Estimates, from a fitted model

ML-estimated lattice parameter a [Angstrom]:
Cd<sub>2</sub>Se<sub>3</sub> [R-3] 9.61
Na4CdAs2 [R-3m] 5.105
Ti<sub>0.862</sub>V<sub>0.119</sub>Mn<sub>0.119</sub>Ga<sub>0.9</sub> [P4/mmm] 6.90
Lu3Ni3Sn4 [I-43d] 8.65
Co<sub>3</sub>Al<sub>2</sub>S<sub>2</sub> [R-3m] 5.956
Na2Cu1.92Co0.08TeO6 [P63/mcm] 6.77
CaCo<sub>5</sub> [P6/mmm] 4.964
RbGdTe2 [R-3m] 4.513